amorphous K83Y17 oxide
functional: ML-r2SCAN with HSE06's shift
remark: a learned potential made the glass; this method failed a lab check
estimated optical band gap Eg from the Tauc plot: 3.10 eV

36.1Al2O3·27.2BaO·20.4SrO·16.3HfO2 glass
functional: ML-r2SCAN with HSE06's shift
remark: a learned potential made the glass; this method failed a lab check
estimated optical band gap Eg from the Tauc plot: 5.44 eV

Al0.62Ti0.38O0.676N0.676 glass
functional: ML-r2SCAN with HSE06's shift
remark: a learned potential made the glass; this method failed a lab check
estimated optical band gap Eg from the Tauc plot: 3.35 eV

Ge14Si11Te75 glass
functional: ML-r2SCAN with HSE06's shift
remark: a learned potential made the glass; this method failed a lab check
estimated optical band gap Eg from the Tauc plot: 0.70 eV

88.3SiO2·11.7Nb2O5 glass
functional: ML-r2SCAN with HSE06's shift
remark: a learned potential made the glass; this method failed a lab check
estimated optical band gap Eg from the Tauc plot: 5.00 eV

amorphous Zr57W43 oxide
functional: ML-r2SCAN with HSE06's shift
remark: a learned potential made the glass; this method failed a lab check
estimated optical band gap Eg from the Tauc plot: 4.19 eV

Si0.66Ba0.21Ta0.13O1.372N0.322 glass
functional: ML-r2SCAN with HSE06's shift
remark: a learned potential made the glass; this method failed a lab check
estimated optical band gap Eg from the Tauc plot: 4.44 eV

Si0.65Zr0.26La0.09O1.303N0.434 glass
functional: ML-r2SCAN with HSE06's shift
remark: a learned potential made the glass; this method failed a lab check
estimated optical band gap Eg from the Tauc plot: 4.28 eV